# Approximate values from a learned model for known or invented materials (not first-principles results)

Calculations on AsSe2 (Pc) with ML-HSE06 yield an estimated Eg of 1.67 eV.
Calculations on C on O's site in MgAl2O4 (Pnma) with an ML model of the study of a defect (r2SCAN, against HSE06's band edges) (remark: further charges may be stable) yield an E_f(defect) at EF = (EV + EC)/2 for the most favorable chemical potentials of 4.15 eV.
Calculations on amorphous Hf0.8Sc0.2O1.9 on Si3Ge with ML-r2SCAN with hybrid band edges (remark: a learned potential made the glass; this method failed a lab check) yield a CBO (Hf0.8Sc0.2O1.9 relative to Si3Ge) of 1.85 eV.
With ML-r²SCAN, we obtain for Ga as a dilute alloying solute in ω-Hf an enthalpy of dissolution of the solute from its elemental form of -0.55 eV.
With ML-r²SCAN, we obtain for MnCoNi4 (Pmmm) a K0 of 193 GPa.
With ML-r2SCAN+rVV10, we obtain for a-B0.71Nb0.15Si0.14O1.72 (remark: a learned potential made the glass) a material density of 2.43 g/cm³.
Calculations on a-Si0.59Al0.23Ta0.18O1.98 with ML-r²SCAN (remark: a learned potential made the glass) yield an estimated bandgap energy with band tails included of 3.81 eV.
With ML-r²SCAN, we obtain for a-Sn0.74Zn0.19Ga0.07O1.78 (remark: a learned potential made the glass) a DC dielectric constant of 14.5.